Compound  Functional  Interfacial energy [J m⁻²]
Er3Si5 on GaN(0001)  ML-r²SCAN  0.08
YAu on Cd2SeTe(110)  ML-r²SCAN  -0.84
Pd3B contact on SiGe (001)  ML-r²SCAN  -0.21
AuIn2 on 4H-SiC(000-1)  ML-r²SCAN  1.90
MoP contact on Si (110)  ML-r²SCAN  1.32
ZrNi2Ga contact on 3C-SiC (110)  ML-r²SCAN  1.71
Cr3Ge on InGaP2(110)  ML-r²SCAN  1.55
Pt3In on Ga2AsP(001)  ML-r²SCAN  0.21
Mo3S4 on BeTe(001)  ML-r²SCAN  0.57
ScP on Cd2SeTe(001)  ML-r²SCAN  0.20
Pd3Sn contact on GaP (001)  ML-r²SCAN  0.69
AuGa on Si(110), with segregated H  ML-r²SCAN  0.73
RhAs on AlN(10-10)  ML-r²SCAN  2.20
TaSi2 contact on β-Ga2O3 (100)  ML-r²SCAN  1.13
Bi contact on CdZnTe2 (110)  ML-r²SCAN  0.48
HfSi2 contact on CdTe (001)  ML-r²SCAN  0.32